Machine-learning estimates for known or invented materials.

When SrPtTeO6 in No. 149 is calculated with ML-r²SCAN, the Young's modulus is 128 GPa.
We ran ML-r²SCAN on SrRhAsO6 in P312 and found that its hole mass (in the ab plane) is 2.32 m_e.
We ran ML-r²SCAN on CaPd2Ni10 in No. 69 and found that its sunlight absorbed by an opaque piece is 32.2 %.
When Ba2Cu4PtSi3 in P-4m2 is calculated with ML-r²SCAN, the interband ε2 (1 eV) is 23.9.
We ran ML-r2SCAN, of the electrons alone, at long wavelengths on Ca3Sn2O7 in No. 36 and found that its refractive index is 1.93.
We ran ML-r²SCAN on Ca5Zn2Sn5 in No. 71 and found that its interband ε2 (0.5 eV) is 24.5.
When Pa2OF8 in No. 12 is calculated with ML-r2SCAN + SOC, the r2SCAN gap with the coupling is 3.61 eV.
When FeCo2Ga/InP(110) is calculated with ML-r2SCAN with HSE06 band edges (remark: this method failed a lab check), the hole barrier is 1.09 eV.
When Ti3NbCrB5As in No. 156 is calculated with ML-r²SCAN, the states at Fermi level is 0.293 per eV per atom.
We ran ML-r²SCAN on Cs6Re4TeSF20 in No. 81 and found that its vibrational free energy (50 K) is 40.7 meV/atom.
We ran ML-r²SCAN on RhAgIn2 in No. 123 and found that its colour CIELAB (L*) is 77.0.
We ran ML-r2SCAN shifted to the HSE06 gap on RbInCl2F2 in No. 123 and found that its birefringence at long wavelengths is 0.094.